a-La0.65Ca0.35O0.53N0.53 by ML-r2SCAN (remark: a learned potential made the glass) → static dielectric constant 25
La2NiGeO6 (space group R-3), (11-20) surface, from the bulk band edges by ML-r2SCAN → IP 6.1 eV
LiTlBr4 (space group I-4) by ML-HSE06 → predicted energy gap 2.8 eV
largely disordered BeIr on top of a-HfO2, interfacial oxygen 2 nm⁻² by ML-r2SCAN (remark: a learned potential made the glass; this method failed a lab check) → effective gate work function φm,eff 4.5 eV
TiN(001) deposited on PbWO4(001) by ML-r²SCAN+rVV10 (remark: this method failed a lab check) → work of separation (WoS) 0.9 J/m2
amorphous Fe91W9 oxynitride with 45% N by ML-r²SCAN with HSE06's shift (remark: a learned potential made the glass; this method failed a lab check) → predicted Tauc optical gap 2.9 eV
Mg2TiO4 (space group P4122), N on O's site by ML-r²SCAN with HSE06 band edges (remark: further charges may be stable) → (0/−1) thermodynamic transition level above the valence band edge 2.1 eV
a-(Al2O3)0.578(SiO2)0.276(La2O3)0.086(Y2O3)0.06 by ML-r2SCAN (remark: a learned potential made the glass) → energy of formation (E_form) -3.2 eV atom⁻¹
two-layer MnTe2 by ML-r²SCAN+rVV10 (remark: this method failed a lab check) → interlayer separation energy 0.38 J/m2
ZrSe3 (zirconium triselenide) (space group Cmcm) by ML-GW (G₀W₀@r²SCAN) → predicted energy gap 1.2 eV
TiN(100) contact to 1L-ZrSe2 by ML-r²SCAN+rVV10 → Wad (unrelaxed) 1.0 J/m2
Sc2CrCuAsHO10 (space group R3c), neutral O monovacancy, oxygen-rich environment by ML-r2SCAN → energy of formation 0.6 eV
KAcTiSe4 (space group P2_1/m) by ML-HSE06 → predicted energy gap 2.6 eV
FeIr14Ge (space group P4/mmm), (001) surface by ML-r2SCAN → γ_surf 2.2 J/m2
NdY2O4Cl (space group P4/mmm) by ML-r2SCAN → effective mass of holes 1.8 mₑ
Fe3Si on AlGaN2(0001) by ML-r²SCAN with HSE06 band edges (remark: this method failed a lab check) → n-type Schottky barrier 1.9 eV
BaCaGeO4 (space group Pnma) by ML-r2SCAN → static relative permittivity 11
Ca2SmIrO6 (space group Pm) by ML-r2SCAN → ΔEf -2.6 eV atom⁻¹
GdB2C2 (space group P4/mbm) by ML-r2SCAN → plasma energy 4.5 eV
AuIn2Te (space group Pmn2_1) by ML-r²SCAN+rVV10 → compression modulus 51 GPa
RbCr3O8 (space group P-3) by ML-HSE06 → predicted energy gap 3.0 eV
amorphous Ta55Hf26Al19 oxide by ML-r2SCAN (remark: a learned potential made the glass) → static dielectric constant 16
Sc(0001) deposited on Al-terminated LiAlO2(101) by ML-r²SCAN+rVV10 (remark: this method failed a lab check) → work of separation (WoS) 2.6 J/m2
Mo (space group P4132), dilute Sb solute by ML-r2SCAN → solution energy relative to the elemental solute 0.3 eV
face-centered cubic nickel, As as a dilute alloying solute by ML-r2SCAN → solution energy relative to the elemental solute -0.3 eV
TiN(001) on MgSiN2(100) (β-NaFeO2 structure) by ML-r²SCAN+rVV10 with HSE06 band edges → n-type Schottky barrier 2.8 eV
Ti3Se (space group Cmcm), (001) surface by ML-r2SCAN → work function 3.8 eV
MgS1−xSex (x = 0.8125)/Al0.5Ga0.5As0.25Sb0.75 heterojunction, strained to InP (001) by ML-HSE06+SOC (remark: this method failed a lab check) → ΔEc (Al0.5Ga0.5As0.25Sb0.75 relative to MgS0.1875Se0.8125) 0.1 eV
Bi(0001) deposited on SrMoO4(112) by ML-r²SCAN+rVV10 with HSE06 band edges → n-type Schottky barrier 1.1 eV
Mg5Pd (space group Amm2) by ML-r2SCAN → predicted energy gap 0.0 eV
Ir3Te8 (space group R-3) by ML-r2SCAN → resistivity ρ at 300 K 87 uOhm cm
Zn(0001) contact to 1L-WSSe (Se side down) by ML-r²SCAN+rVV10 with HSE06 band edges (remark: this method failed a lab check) → n-type Schottky barrier 0.8 eV